Estimated by a model fitted to DFT

When a tetragonal Nb$_5$Te$_4$(100)/orthorhombic CaAg(111) stack is calculated with ML-predicted r2SCAN+rVV10, the work of separation is 0.76 J/m2.
When a cubic InP(110)/cubic TiPtGe(100) stack is calculated with ML-predicted r2SCAN+rVV10, the work of separation is 1.82 J/m2.
We ran ML-predicted r2SCAN+rVV10 on Fm-3m Pt(110) on P4/mbm Hf3Ge2(100) and found that its work of separation is 5.95 J/m2.
We ran ML-predicted r2SCAN+rVV10 on a cubic ZrIr$_3$(100)/monoclinic BiO$_2$(111) stack (remark: this method failed a lab check: work of separation) and found that its work of separation is 5.44 J/m2.